formula & space group & method & remark & result \\
\hline
CrFeB8(101) & P2/m, No. 10 & ML-DFT-r2SCAN & - & E_vac − E_F 5.09 eV \\
GaP1−xSbx (x = 0.6875)/AlAs1−xSbx (x = 0.4375) on InP(001) & - & ML-HSE06 with spin–orbit coupling & this method failed a lab check & valence band offset ΔE_v (positive if lower in AlAs0.5625Sb0.4375) 0.59 eV \\